According to ML-r2SCAN meta-GGA, HfFeSb [F-43m] has an ω<sub>p</sub> of 3.11 eV.
At the ML-r2SCAN meta-GGA level, the calcium tin selenide Ca<sub>4</sub>SnSe<sub>3</sub> [P3m1] shows a bulk elastic modulus of 43.4 GPa.
According to ML-r2SCAN meta-GGA, the (103) surface of Fe4W5 [I4/mmm] has an electron work function of 4.33 eV.
According to ML-r2SCAN+rVV10 with HSE06 band edges, monoclinic Sb<sub>2</sub>AsS<sub>2</sub>(20-1) contacted by cubic PtAl(110) (remark: this method failed a lab check) has an n-type SBH of 0.42 eV.
According to ML-r2SCAN meta-GGA, the Ba-Fe compound BaFe<sub>2</sub> [Fd-3m] has a shear modulus of 14.6 GPa.
At the ML model of a dielectric-dependent hybrid + spin-orbit coupling level, the junction between BiScO<sub>3</sub> and KTa<sub>0.5</sub>Nb<sub>0.5</sub>O<sub>3</sub> (substrate: BaSn<sub>0.5</sub>Ge<sub>0.5</sub>O<sub>3</sub>(001)) (remark: this method failed a lab check) shows a barrier height for electrons going from BiScO<sub>3</sub> to KTa<sub>0.5</sub>Nb<sub>0.5</sub>O<sub>3</sub> of -0.94 eV.
At the ML-r2SCAN meta-GGA level, the (01-12) surface of CuAsS2 [R-3m] shows an ionisation energy of 4.83 eV.
According to ML-r2SCAN meta-GGA, the Hf-Ti-Nb compound HfTi<sub>2</sub>Nb<sub>3</sub> [Cm] has a shear modulus of 34.0 GPa.
At the ML-GGA-PBEsol level, the Zr-Ta-Nb-Ga compound Zr<sub>2</sub>Ta<sub>2</sub>NbGa<sub>15</sub> [P4/mmm] shows a shear modulus of 72 GPa.
According to ML-DD-r2SCANH with spin-orbit coupling, RbBaAsS4 [P21/m] has a predicted bandgap energy of 4.01 eV.
According to ML-r2SCAN meta-GGA, the lanthanum cobalt silver germanide La<sub>3</sub>Co<sub>3</sub>AgGe<sub>4</sub> [Fm-3m] has a shear modulus of 42.4 GPa.
According to ML-HSE06 + spin-orbit coupling, the junction between InGaP (In fraction 0.5) and InAlP (In fraction 0.5625) (substrate: GaAs<sub>0.75</sub>P<sub>0.25</sub>(001)) (remark: this method failed a lab check) has a barrier height for electrons going from In<sub>0.5</sub>Ga<sub>0.5</sub>P to In<sub>0.5625</sub>Al<sub>0.4375</sub>P of -0.04 eV.
At the ML-r2SCAN meta-GGA level, PdGa on Si(111), with segregated Ag shows an interfacial energy σ of 0.79 J m⁻².
At the ML-r2SCAN+rVV10 level, GaAgGeSe<sub>4</sub> [I-4] (at 300 K) shows an isotopically pure κ<sub>ph</sub> of 2.26 W m-1 K-1.
At the ML-r2SCAN meta-GGA level, the TiCoP<sub>2</sub>Rh<sub>2</sub> (001) surface [Pm] shows an electron work function of 4.54 eV.
At the ML-r2SCAN meta-GGA level, Ag<sub>4</sub>La<sub>2</sub>SbPSe<sub>8</sub> [Pmm2] shows a static dielectric constant of 20.5.